Machine-learning estimates, not calculations

1. MgAg(110) (Pm3̄m) on a NdRhO₃(001) (Pnma) substrate: surrogate r²SCAN+rVV10 (remark: this method failed a lab check: work of separation) work of separation W_sep 2.6 J/m²
2. P4/mbm Nb3B2(100) on Cmcm CaAg(001): surrogate r²SCAN+rVV10 work of separation W_sep 2.1 J/m²
3. RbSmSe₂(0001) (R3̄m) on a Xe(100) (Fm3̄m) substrate: surrogate r²SCAN+rVV10 work of separation W_sep 0.1 J/m²
4. Sn(110) (I4₁/amd) on a Cs(110) (Im3̄m) substrate: surrogate r²SCAN+rVV10 work of separation W_sep 0.8 J/m²
5. Mo₃Al₂C(100) (P4₁32) on a KBr(100) (Fm3̄m) substrate: surrogate r²SCAN+rVV10 (remark: this method failed a lab check: work of separation) work of separation W_sep 0.7 J/m²
6. FePd(101) (P4/mmm) on a BeO(0001)A (P6₃mc) substrate: surrogate r²SCAN+rVV10 (remark: this method failed a lab check: work of separation) work of separation W_sep 2.6 J/m²
7. CuZn(110) on Ti-ended Ti2SnC(0001) (211 MAX structure): surrogate r²SCAN+rVV10 (remark: this method has passed no lab check, and failed one on pairs that react) work of separation W_sep 3.8 J/m²